amorphous Ge72H14N9Hf5 (mass density 2.153 g cm⁻³) by ML-r²SCAN (remark: a learned potential made the glass) -> εs 19.7
amorphous Si52Ni32Y16 oxide by ML-r²SCAN (remark: a learned potential made the glass) -> εs 7.9
amorphous Se65Te23Mg12 by ML-r²SCAN (remark: a learned potential made the glass) -> εs 16.3
amorphous Hf0.93Zr0.07O1.85N0.1 by ML-r²SCAN (remark: a learned potential made the glass) -> εs 20.3